# Surrogate-model predictions for real and hypothetical materials

[ML-r²SCAN] Ba9Ca5Tl6Ga10O45 in Cmme, at 300 K: isotopically pure κph = 1.76 W m-1 K-1
[ML-r²SCAN] Lu2O2Se in Cc, at 300 K: isotopically pure κph = 8.0 W m-1 K-1